Machine-learning estimates, not calculations

According to ML-estimated r2SCAN+rVV10, ThSe(100) on top of LaRh2(100) has a work of separation of 2.66 J/m^2.

At the ML-estimated r2SCAN+rVV10 level, V3Si(100) on top of InSb(100) (remark: this method failed a lab check: work of separation) shows a work of separation of 2.64 J/m^2.

At the ML-estimated r2SCAN+rVV10 level, VNi3(112) on top of Ge2Sb2Te5(0001) (remark: this method failed a lab check: work of separation) shows a work of separation of 1.79 J/m^2.

According to ML-estimated r2SCAN+rVV10, NbB(010) on top of YSi(010) has a work of separation of 2.65 J/m^2.

According to ML-estimated r2SCAN+rVV10, Pm-3m FeCo(110) on Pnma BaCO3(001) (remark: this method failed a lab check: work of separation) has a work of separation of 0.4 J/m^2.

According to ML-estimated r2SCAN+rVV10, NdMg2(111) on top of Ho(10-11) has a work of separation of 2.21 J/m^2.

According to ML-estimated r2SCAN+rVV10, YSi(111) on top of Ni2Si(100) has a work of separation of 3.24 J/m^2.

According to ML-estimated r2SCAN+rVV10, BaO(001) covered by Al(111) (remark: this method failed a lab check: a work of adhesion's change between two substrates) has a work of separation of 1.06 J/m^2.

According to ML-estimated r2SCAN+rVV10, F-43m NiMnSb(110) on R-3m PdCoO2(01-15) has a work of separation of 2.72 J/m^2.

At the ML-estimated r2SCAN+rVV10 level, Cmcm ZrSi(010) on Cmcm ZrSi2(001) shows a work of separation of 2.53 J/m^2.

According to ML-estimated r2SCAN+rVV10, P63/mmc V2AlC(0001) on Fd-3m YRh2(110) has a work of separation of 4.5 J/m^2.

At the ML-estimated r2SCAN+rVV10 level, LaSn3(110) on top of Pt(111) shows a work of separation of 3.08 J/m^2.

According to ML-estimated r2SCAN+rVV10, TmTl(110) on top of Rb2PtS2(013) (remark: this method failed a lab check: work of separation) has a work of separation of 1.18 J/m^2.

According to ML-estimated r2SCAN+rVV10, P63/mmc Be(10-11) on Pm-3m TiRe(100) has a work of separation of 4.99 J/m^2.

At the ML-estimated r2SCAN+rVV10 level, TiSe(10-10) on top of SmRh(110) shows a work of separation of 1.86 J/m^2.

At the ML-estimated r2SCAN+rVV10 level, PrMg2(111) on top of CuAlTe2(103) (remark: this method failed a lab check: work of separation) shows a work of separation of 1.81 J/m^2.